{"formula": "Co3Zn2", "sg": "P42/mnm", "xc": "ML-r2SCAN", "imaginary dielectric function ε2 (interband only) at 5 eV": 6.6}
{"formula": "Sr2PdAg2", "sg": "Cmcm", "xc": "ML-r2SCAN", "best-axis ρλ [×10⁻¹⁶ Ω m²]": 18}
{"formula": "CsPt4S8", "sg": "R-3m", "xc": "ML-r2SCAN", "lowest bulk plasmon energy [eV]": 11}
{"formula": "Ca2RhZr2", "sg": "C2/m", "xc": "ML-r2SCAN", "optical reflectivity R at 550 nm [%]": 51}